Machine-learning estimates, not calculations

film of K(110) on orthorhombic perovskite-type CaTiO3(001) by estimated r2SCAN+rVV10 (remark: this method failed a lab check: a work of adhesion's change between two substrates) -> work of separation 0.7 J/m²
Fe4N(110) on Sm2O2Se(01-11) by estimated r2SCAN+rVV10 (remark: this method failed a lab check: work of separation) -> work of separation 2 J/m²
P63/mmc LiNbO2(0001) on Pnma LaFeO3(110) by estimated r2SCAN+rVV10 -> work of separation 1.6 J/m²
Mo3Ga(110) on MgBr2(0001) by estimated r2SCAN+rVV10 (remark: this method failed a lab check: work of separation) -> work of separation 0.5 J/m²
Ti3SiC2(10-12) on CdZnTe2(112) [zincblende (110)] by estimated r2SCAN+rVV10 (remark: this method failed a lab check: work of separation) -> work of separation 1.1 J/m²
Pm-3m MgAu(100) on Cmc21 Rb2Se3(110) by estimated r2SCAN+rVV10 (remark: this method failed a lab check: work of separation) -> work of separation 1.4 J/m²
CoSi2(111) on NiSi(001) by estimated r2SCAN+rVV10 -> work of separation 2.9 J/m²
ZnGa2Te4(100) on SnF4(001) by estimated r2SCAN+rVV10 -> work of separation 0.2 J/m²